ML-DFT (r2SCAN) gives Au21Ge2B6 in #225 an estimated energy gap of 0.0 eV.
ML-hybrid DFT (HSE06) gives a S vacancy defect in AlCd7In3Cu14Ge7S34 in #77 (remark: further charges may be stable) a (0/−) charge transition level above the VBM of 1.5 eV.
ML-DFT (r2SCAN) gives the (11-20) surface of Be2InGaO5 in P63/mmc (from the bulk band edges) a VBM depth below vacuum of 6.6 eV.
an ML model of the study of a defect (r2SCAN+rVV10, against HSE06's band edges, with one trapped carrier's self-interaction removed) gives As on S's site in BaSnSeS in P21/c (remark: further charges may be stable) an E_form (mid-gap Fermi level, growth conditions favoring the defect) of 0.6 eV.
ML-r2SCAN+rVV10 predicts that V2SnI3Br3 in P-1 has a conduction-band effective mass of 1.6 mₑ.
ML-evGW0 predicts that Zr2InSiSe4S4 in P-1 has an estimated energy gap of 1.8 eV.
ML-hybrid DFT (HSE06) gives BiRhI2Br4 in #148 an estimated energy gap of 2.2 eV.
ML-DFT (r2SCAN) predicts that the (10-14) facet of Ca3Ag4 in #148 has a work function φ of 3.0 eV.
ML-DFT (r2SCAN) predicts that the (01-1) facet of BiNbMnO6 in #2 has a VBM depth below vacuum of 6.4 eV.
ML-r2SCAN+rVV10 gives H13C12N3O4 in #4 an estimated energy gap of 2.5 eV.
ML-DFT (r2SCAN) gives the (121) facet of AlSc9 in #83 a work function φ of 3.6 eV.
ML-r2SCAN+rVV10 with HSE06 band edges predicts that NbSe2(0001) on BaTe3(001) (remark: this method failed a lab check) has an electron Schottky barrier of 0.6 eV.
ML-DFT (r2SCAN) predicts that glassy Ba0.42Y0.22Ti0.2Si0.16O1.47 (remark: a learned potential made the glass) has a low-frequency dielectric constant of 15.
ML-DFT (r2SCAN) predicts that Nb3Ga in Pm-3n has a ΔHf of -0.2 eV atom⁻¹.
ML-HSE06+SOC gives the In0.0625Al0.9375As0.625P0.375/In0.3125Al0.5Ga0.1875P heterojunction, coherently strained to (001)-oriented GaAs (remark: this method failed a lab check) a band offset CBM(In0.3125Al0.5Ga0.1875P) − CBM(In0.0625Al0.9375As0.625P0.375) of 0.1 eV.
ML-DFT (r2SCAN) predicts that melt-quenched amorphous Zr0.51Ta0.49 (remark: a learned potential made the glass) has an energy of formation ΔEf of 0.2 eV atom⁻¹.